orthorhombic RbSrNbO4 [P212121, no. 19], (010) slab by ML-r2SCAN+rVV10 → ionization potential 5.33 eV
orthorhombic Ta2I5Cl [Pmmn, no. 59], (001) slab by ML-r2SCAN+rVV10 → E_surf 0.13 J m-2
hexagonal Hf3GeAs2 [P63/mmc, no. 194] by ML-r²SCAN → predicted E_gap 0.00 eV
junction between In0.5Al0.3125Ga0.1875As and In0.25Ga0.75As0.5625Sb0.4375 on ZnTe(110) by ML-HSE06 + SOC (remark: this method failed a lab check) → ΔE_v (In0.5Al0.3125Ga0.1875As relative to In0.25Ga0.75As0.5625Sb0.4375) -0.46 eV
rhombohedral Cs2PuTa3O12 [R-3m, no. 166] by ML-r2SCAN+U and HSE06 → clamped-ion dielectric permittivity ε(∞) 4.65
monolayer HfS2 on Ru(0001) by ML-r2SCAN+rVV10 with HSE06 band edges (remark: this method failed a lab check) → electron barrier height 0.41 eV
U2TcN2 [I4/mmm], (110) surface by ML-r²SCAN → WF 2.83 eV
rhombohedral Zn2CdGa6Te12 [R-3m, no. 166] by ML-r²SCAN → modulus of rigidity 13.5 GPa
ML ZrS2 on a Tl(0001) electrode by ML-r2SCAN+rVV10 with HSE06 band edges (remark: this method failed a lab check) → electron barrier height 0.28 eV
tetragonal LiHg2InS4 [I-42m, no. 121], neutral Li vacancy defect, under lithium-rich conditions by ML-r2SCAN+rVV10 → formation enthalpy 3.59 eV
Ta12V2SnMo15 [P-4m2] by ML-r²SCAN → predicted E_gap 0.00 eV
tetragonal YLiS2 [P-421m, no. 113] by ML-r²SCAN (remark: without LO-TO splitting) → ω_max(Γ) 368 cm^-1
hexagonal CsCaP3O9 [P-6c2, no. 188] by ML-r²SCAN → average electron effective mass 0.54 mₑ
monoclinic Ba3Sr2Zn2P4 [C2/m, no. 12] by ML-r²SCAN → predicted E_gap 0.00 eV
Tl3BiSe3 [R3m], interstitial Tl by ML-r2SCAN+rVV10 with HSE06 band edges (remark: further charges may be stable) → (+/0) donor level above the valence band 1.07 eV
CdH2Se2O8 [P21/c] by ML-PBEsol+U (remark: without LO-TO splitting) → ω_max(Γ) 3169 cm^-1